Pt2Zn6AlScCa6 in I-4m2, No. 119 was studied in ML-DFT (r2SCAN), where its second-order elastic constant C33 equals 78 GPa.